# Properties predicted by machine learning

Within ML-r2SCAN+rVV10 with HSE06 band edges, a KLaO2(0001) [R-3m]/LiI(100) [Fm-3m] stack is found to have a hole barrier from KLaO2 into LiI of 3.5 eV. Within ML-HSE06+D3, InAlGe5B2SeS8 (space group #14) is found to have a predicted band gap E_g of 1.9 eV. The (10-14) surface of TbCu3Te3 (space group R-3) (from the bulk band edges) was studied in ML-r2SCAN+rVV10 (remark: 4f levels left out), where its ionisation energy equals 4.4 eV. Within ML-r2SCAN with HSE06 band edges, interstitial P in In3GaP4 (space group P-43m) (remark: further charges may be stable) is found to have a transition level ε(−1/0) measured from the VBM of 1.3 eV. Within ML-HSE06+D3, HgMgCl4 (space group #166) is found to have a predicted band gap E_g of 4.1 eV. F on S's site in Sc4SeS5 (space group C2/m) was studied in ML-HSE06 hybrid DFT (remark: further charges may be stable), where its transition level ε(0/+1) measured from the VBM equals 0.9 eV. Zn3Ti4TeO14 (space group #4) was studied in ML-HSE06 hybrid DFT, where its optical permittivity ε_opt equals 4.7. Within ML-HSE06 with spin–orbit coupling, Ge/Al0.75Ga0.25Sb on Si0.6875Ge0.3125(001) (remark: this method failed a lab check) is found to have a hole barrier from Ge into Al0.75Ga0.25Sb of -0.1 eV. Within ML-r2SCAN meta-GGA, IrFe2B (space group #82) (remark: without LO-TO splitting) is found to have a highest optical phonon frequency at Γ of 616 cm⁻¹. Within ML-r2SCAN meta-GGA, Hf5TbGe4 (space group #38) is found to have an electron-phonon resistivity at 300 K of 56 uOhm cm. V on Ir's site in IrO2 (space group P21/c) was studied in ML-r2SCAN meta-GGA (remark: further charges may be stable), where its transition level ε(−1/0) measured from the VBM equals 1.1 eV. WTiAgO6 (space group #15) was studied in ML-r2SCAN meta-GGA (remark: without LO-TO splitting), where its highest optical phonon frequency at Γ equals 789 cm⁻¹.